| Formula | Symmetry | Case | Method | Remark | Result |
|---|---|---|---|---|---|
| PtSmKO3 | No. 12 | - | ML-HSE06 hybrid DFT | without LO-TO splitting | highest Γ-point phonon frequency 721 1/cm |
| Pd2BO6(110) | No. 136 | - | ML-r2SCAN meta-GGA | - | F adsorption energy (r2SCAN) 1.05 eV |
| NbPt2/H-terminated diamond(111) interface | - | - | ML-r2SCAN with HSE06 band edges | this method failed a lab check | E_c − E_F at the interface 4.70 eV |
| Y3O3Se | No. 148 | N_Se | ML-r2SCAN with HSE06 band edges | further charges may be stable | trap level E_t − E_v (0/-) 0.26 eV |
| Cu3Au(111)/1L Bi2Se3 | - | - | ML-r2SCAN+rVV10 | - | unrelaxed work of adhesion 0.93 J m⁻² |
| rhombohedral Bi2GeTe4(0001) contacted by D019 Ti3Al(0001) | - | - | ML-r2SCAN+rVV10 with HSE06 band edges | this method failed a lab check | E_c − E_F at the interface -0.39 eV |
| Ca2TiAs4 | Fdd2 | As vacancy | ML-DD-RSH-CAM | further charges may be stable | trap level E_t − E_v (+/0) 0.71 eV |
| Pu3Ca3Rb7CsS14 | No. 1 | - | ML-r2SCAN+rVV10 | - | effective mass of holes 6.2 m_e |
| LaTcN3 | C2/c | - | ML-r2SCAN meta-GGA | - | bulk modulus 104 GPa |
| In2NiMnO6 | R-3 | (2-1-16) surface, from the bulk band edges | ML-HSE06 hybrid DFT | - | ionisation energy 7.21 eV |
| Au(111) on CaMoO4(112) (scheelite structure) | - | - | ML-r2SCAN+rVV10 with HSE06 band edges | - | E_c − E_F at the interface 1.39 eV |
| BaO2 | I4/mmm | (110) surface, from the bulk band edges | ML-HSE06 hybrid DFT | - | ionisation energy 4.33 eV |